Surrogate-model predictions

According to estimated r2SCAN+rVV10, the ZrSiS (001) [P4/nmm]/Pb (111) [Fm3̄m] interface has a work of interfacial separation of 0.6 J m-2. At the estimated r2SCAN+rVV10 level, P6/mmm TiB2(0001) on C2/m MnPS3(001) (remark: this method failed a lab check: work of separation) shows a work of interfacial separation of 3.4 J m-2. According to estimated r2SCAN+rVV10, the CoSn₂ (100) [I4/mcm]/NbRh₃ (111) [Pm3̄m] interface has a work of interfacial separation of 2.8 J m-2. According to estimated r2SCAN+rVV10, R-3m PtCoO2(0001) on P63/mcm Hf5Al3N(10-10) has a work of interfacial separation of 6.3 J m-2. According to estimated r2SCAN+rVV10, the Ir (111) [Fm3̄m]/GaF₃ (011̄2) [R3̄c] interface (remark: this method failed a lab check: work of separation) has a work of interfacial separation of 0.7 J m-2. According to estimated r2SCAN+rVV10, the Mg₄Ta₂O₉ (0001) [P3̄c1]/ZnTe (111)A [F4̄3m] interface has a work of interfacial separation of 0.6 J m-2. According to estimated r2SCAN+rVV10, I41/amd TiO2(101) on R-3m NaLuS2(0001) has a work of interfacial separation of 0.5 J m-2. According to estimated r2SCAN+rVV10, the Zr₂Ni (101) [I4/mcm]/CaGeN₂ (110) [I4̄2d] interface (remark: this method failed a lab check: work of separation) has a work of interfacial separation of 2.9 J m-2. At the estimated r2SCAN+rVV10 level, the DyH₂ (110) [Fm3̄m]/Ca₂Al₂O₅ (010) [Ima2] interface (remark: this method failed a lab check: work of separation) shows a work of interfacial separation of 1.7 J m-2. According to estimated r2SCAN+rVV10, Pm-3m YPd3(110) on P4/mcc NbTe4(100) has a work of interfacial separation of 1.8 J m-2. At the estimated r2SCAN+rVV10 level, the Ga₂O₃ (100) [C2/m]/Al₄CO₄ (010) [Cmc2₁] interface shows a work of interfacial separation of 0.9 J m-2. According to estimated r2SCAN+rVV10, La(001) on VC(001) (rock salt structure) (remark: this method has passed no lab check, and failed one on pairs that react) has a work of separation (WoS) of 2.3 J m-2. At the estimated r2SCAN+rVV10 level, the RbSmO₂ (101̄4) [R3̄m]/ScAuSn (110) [F4̄3m] interface shows a work of interfacial separation of 1.1 J m-2. According to estimated r2SCAN+rVV10, the CoSn (0001) [P6/mmm]/Ni₃P (110) [I4̄] interface has a work of interfacial separation of 3.1 J m-2. According to estimated r2SCAN+rVV10, the NbIr (100) [P4/mmm]/ScS (100) [Fm3̄m] interface has a work of interfacial separation of 2.9 J m-2. At the estimated r2SCAN+rVV10 level, P63/mmc Ho(0001) on Fm-3m Rb2PtCl6(111) (remark: this method failed a lab check: work of separation) shows a work of interfacial separation of 2.1 J m-2.